These calculated values have been blurred a little, so none is exact

Within approximate HSE06, a Si<sub>C</sub>-V<sub>C</sub> pair in 4H-silicon carbide (remark: Si_C–v_C can rearrange into a lower defect) is found to have a transition level below conduction band (+2/+1) of 1.75 eV. An Y<sub>La</sub>-O<sub>i</sub> pair in hexagonal lanthanum oxide (space group P-3m1) was studied in approximate HSE06, where its binding energy (positive if they attract) (Y_La(0) + O_i(0) → Y_La–O_i(0)) equals 0.04 eV. Interstitial Ru diffusion in zinc sulfide (space group F-43m) (zinc-blende, 2+ charge state) was studied in approximate r2SCAN (remark: If the spin changes on the way, to 2 unpaired electrons, the barrier in r2SCAN in the smaller cell could be as low as 1.80 eV; If the spin changes on the way, to 4 unpaired electrons, the barrier in r2SCAN could be as low as 1.71 eV; If the spin changes on the way, to 4 unpaired electrons, the barrier in HSE06 could be as low as 1.87 eV), where its migration barrier (in all three dimensions) equals 2.55 eV. Within approximate HSE06, an Al<sub>Zn</sub>-V<sub>Te</sub> pair in sphalerite zinc telluride (remark: Al_Zn–v_Te can rearrange into a lower defect) is found to have a transition level below conduction band (+3/+1) of 1.98 eV. The Ge–vacancy pair moving on the Co sublattice in cobalt disilicide (space group Fm-3m) (fluorite-type) was studied in approximate r2SCAN (remark: In r2SCAN the search met a form with two or more host atoms on other elements' sites, 1.7 eV under the path's top), where its migration barrier (in all three dimensions) equals 3.07 eV. A Sn<sub>Hf</sub>-Ti<sub>Hf</sub> pair in monoclinic hafnium oxide was studied in approximate HSE06, where its transition level above valence band (-1/-3) equals 4.45 eV. Within approximate HSE06, an Al<sub>Hf</sub>-C<sub>O</sub> pair in HZO (space group Pc) (an ordered alloy) is found to have a binding energy (positive if they attract) (Fermi level at the conduction band's bottom) of -0.56 eV. A Hf<sub>Y</sub>-N<sub>O</sub> pair in cubic yttrium oxide (space group Ia-3) was studied in approximate HSE06, where its binding energy (positive if they attract) (between neutral defects) equals 3.8 eV. Within approximate HSE06, C on N's site next to S on N's site in wurtzite AlN (space group P63mc) is found to have a transition level above valence band (+1/0) of 1.6 eV. A Nb<sub>Zr</sub>-H<sub>i</sub> pair in baddeleyite (zirconia) was studied in approximate HSE06, where its binding energy (positive if they attract) (Nb_Zr(0) + H_i(-1) → Nb_Zr–H_i(-1)) equals 0.01 eV. Within approximate HSE06, Mg on Si's site next to S on O's site in alpha-quartz SiO2 (space group P3221) (remark: the host may rearrange around Mg_Si(0)) is found to have a binding energy (positive if they attract) (Mg_Si(0) + S_O(0) → Mg_Si–S_O(0)) of 4.2 eV. Interstitial Mg diffusion in gallium nitride (space group P6<sub>3</sub>mc) (wurtzite, 2+ charge state) was studied in approximate r2SCAN, where its migration barrier (in all three dimensions) equals 2.13 eV. A F<sub>O</sub>-O<sub>i</sub> pair in β-gallium oxide was studied in approximate HSE06 (remark: F_O–O_i(0) has rearranged away from the named sites), where its binding energy (positive if they attract) (between neutral defects) equals 1.9 eV. A Ta<sub>Mo</sub>-V<sub>S</sub> pair in molybdenite (molybdenum disulfide) (space group P6<sub>3</sub>/mmc) was studied in approximate HSE06 (remark: at or just beyond a band edge in HSE06), where its transition level above valence band (0/-1) equals -0.48 eV. Within approximate r2SCAN, Si migration by the interstitial mechanism in SnO (space group P4/nmm) (tetragonal, charge +2) (remark: r2SCAN's barrier changed by +0.76 eV from the smaller supercell to the larger, so it may not be converged in the cell's size; The r2SCAN search in 216 sites also met a path whose top is at only about 1.3 eV) is found to have a migration barrier (within the (0 0 1) plane) of 1.71 eV. Within approximate r2SCAN, interstitial Ru diffusion in germanium dioxide (space group P3<sub>1</sub>21) (α-quartz, 2+ charge state, unpaired electrons: 2) (remark: If the spin changes on the way, to 4 unpaired electrons, the barrier in r2SCAN could be as low as 0.44 eV; If the spin changes on the way, to 4 unpaired electrons, the barrier in HSE06 could be as low as 0.42 eV) is found to have a migration barrier (along [0 0 1]) of 0.71 eV.